Crystal	Symmetry	Theory	Plasma energy [eV]
MgPd6Te2	P-62m	ML-DFT (r2SCAN)	3.7
Sc4Cu5Si5Mo8	P321	ML-DFT (r2SCAN)	1.8
monoclinic TiGa7	No. 7	ML-DFT (r2SCAN)	4.1
NaCo2B2	I4/mmm	ML-DFT (r2SCAN)	3.3
tetragonal CsCo2As2	No. 139	ML-DFT (r2SCAN)	2.9
Sr16Mg4IrPd3	R-3m	ML-DFT (r2SCAN)	2.0
tetragonal SrMgSn3	No. 119	ML-DFT (r2SCAN)	3.9
trigonal V3Ga5	No. 143	ML-DFT (r2SCAN)	1.7
tetragonal CaIr2GaAl	No. 119	ML-DFT (r2SCAN)	4.0
tetragonal Ba4Hf15Zr12O5	No. 119	ML-DFT (r2SCAN)	2.3
monoclinic Pd4Cu3Au2	No. 12	ML-DFT (r2SCAN)	5.3
tetragonal Ca5YGe3	No. 99	ML-DFT (r2SCAN)	1.0
orthorhombic YLa2Pd4As4	No. 47	ML-DFT (r2SCAN)	2.5
tetragonal Zr3Sc8AlC5Se4	No. 99	ML-DFT (r2SCAN)	2.6
rhombohedral Sc2AsO	No. 166	ML-DFT (r2SCAN)	4.1
monoclinic LaPd2BiSb	No. 12	ML-DFT (r2SCAN)	3.3